Estimated by a model fitted to DFT

PdAs<sub>2</sub> (110) (Pa-3) deposited on YPd<sub>3</sub> (100) (Pm-3m)
functional: ML-estimated r2SCAN+rVV10
ideal work of separation: 2.45 J m-2

Y<sub>3</sub>Ge<sub>5</sub> (010) (Fdd2) deposited on Rh (100) (Fm-3m)
functional: ML-estimated r2SCAN+rVV10
ideal work of separation: 4.02 J m-2

Pm-3m YAg(110) on Pnma YScO3(110)
functional: ML-estimated r2SCAN+rVV10
remark: this method failed a lab check: work of separation
ideal work of separation: 1.75 J m-2

DyH<sub>2</sub> (111) (Fm-3m) deposited on YH<sub>2</sub> (111) (Fm-3m)
functional: ML-estimated r2SCAN+rVV10
ideal work of separation: 1.82 J m-2

Cmcm ZrSi2(001) on P-6m2 MoC(10-10)
functional: ML-estimated r2SCAN+rVV10
ideal work of separation: 3.67 J m-2

LaZn (100) (Pm-3m) deposited on PdGa (100) (P2<sub>1</sub>3)
functional: ML-estimated r2SCAN+rVV10
ideal work of separation: 2.5 J m-2

TaSb<sub>2</sub> (001) (C2/m) deposited on MgSiN<sub>2</sub> (010) (Pna2<sub>1</sub>)
functional: ML-estimated r2SCAN+rVV10
remark: this method failed a lab check: work of separation
ideal work of separation: 2.24 J m-2

P-421c Pd4Se(110) on Fddd TiSi2(111)
functional: ML-estimated r2SCAN+rVV10
ideal work of separation: 3.77 J m-2

Mo (110) (Im-3m) deposited on Nb (100) (Im-3m)
functional: ML-estimated r2SCAN+rVV10
ideal work of separation: 4.62 J m-2

SrPd<sub>2</sub> (111) (Fd-3m) deposited on BaO (100) (Fm-3m)
functional: ML-estimated r2SCAN+rVV10
remark: this method failed a lab check: work of separation
ideal work of separation: 0.83 J m-2

Rh (100) (Fm-3m) deposited on SrSe (100) (Fm-3m)
functional: ML-estimated r2SCAN+rVV10
remark: this method failed a lab check: work of separation
ideal work of separation: 1.65 J m-2

Ta<sub>2</sub>GaC (0001) (P6<sub>3</sub>/mmc) deposited on V<sub>3</sub>Si (110) (Pm-3n)
functional: ML-estimated r2SCAN+rVV10
ideal work of separation: 4.81 J m-2

Pb (001) bonded to C (0001) (graphite type)
functional: ML-estimated r2SCAN+rVV10
remark: this method failed its lab check
ideal work of separation: 0.33 J m-2

Al<sub>2</sub>O<sub>3</sub> (0001) (R-3c) deposited on PbTe (111) (Fm-3m)
functional: ML-estimated r2SCAN+rVV10
ideal work of separation: 0.93 J m-2

Cu<sub>3</sub>Au (110) (Pm-3m) deposited on Ni (110) (Fm-3m)
functional: ML-estimated r2SCAN+rVV10
ideal work of separation: 3.55 J m-2

MoP (10-11) (P-6m2) deposited on YGe (010) (Cmcm)
functional: ML-estimated r2SCAN+rVV10
ideal work of separation: 3.19 J m-2